# Predictions of a model fitted to DFT for possibly hypothetical materials

1. R-3m Pt2Te3(0001) on P63mc CdSe(10-10): ML-r2SCAN+rVV10 with HSE06 band edges (remark: this method failed a lab check) hole Schottky barrier 1.06 eV
2. Zr2Sn3Cu (I422): ML-DFT (r2SCAN) interband part of Im ε(ω) at a photon energy of 5 eV 12.2